To the reader: each result here is what a machine-learned model estimates the named functional would give, not a calculation or measurement. Some random noise has been added.

Within ML-HSE06, the pairing energy (isolated neutral defects minus neutral pair, positive if bound) for a defect pair in diamond with Sr substituting for C next to Ba occupying one C site comes to 2.82 eV.
Evaluating the neutral complex binding energy for a substitutional Bi atom directly beside the Ni_i defect in Ge with ML-HSE06 gives about 0.46 eV.
Method: ML-HSE06; property: binding energy (separated minus paired, all defects neutral); structure: a defect pair in fluorite CaF2 with a single F vacancy next to a single N interstitial; value: about 5.49 eV.
The short answer is that the ML-HSE06 binding energy (neutral pair relative to its separate neutral parts, positive if bound) for Re on a host lattice site in the first coordination shell of La substituting for Si in Si (Fd-3m) is 2.54 eV.
Method: ML-r2SCAN; property: work of adhesion (energy per area to part the interface into relaxed surfaces, leaving the impurity where the energy is lower); structure: the Ta(110)/Ti5Si3(10-10) (Mn5Si3 structure) stack with 5.3e14 atoms/cm² of C between the layers (remark: not checked against measurements); value: 3.82 J/m2.
Next is Ni(111) on rock salt-type VN(110) with F at 11.8 atoms per nm² where the two meet (remark: not checked against measurements), where ML-r2SCAN puts the relaxed separation work at about 0.1 J/m².
If you need the interstitial trapping energy for an extra Co atom between lattice sites held at a single B4V defect in silicon (remark: all defects neutral), ML-HSE06 gives about 1.8 eV.
Applied to RuAl(110) bonded to orthorhombic perovskite-type YAlO3(100) with a sheet density of 5.3e14 Mn atoms per cm² in between (remark: this method failed a lab check: a work of adhesion's change between two substrates), ML-r2SCAN+rVV10 gives the work of separation (relaxed, with the impurity staying on whichever surface gives the lower energy) as 1.70 J/m2.
In the case of W(110) bonded to Ti5Si3(10-10) (Mn5Si3 structure) with 2.6 atoms/nm² of H in between (remark: not checked against measurements), the relaxed separation work from ML-r2SCAN is 4.0 J/m².
For the work of separation of the Ru(0001)/Ni2B(101) (CuAl2 structure) boundary decorated with 0.50 ML of S (remark: not checked against measurements), ML-r2SCAN yields 0.96 J/m2.
The relaxed work of adhesion obtained with ML-r2SCAN+rVV10 for K(110) bonded to TiN(110) (rock salt structure) with 3.5e14 atoms/cm² of B in between (remark: this method has passed no lab check, and failed one on pairs that react) is 0.8 J/m².
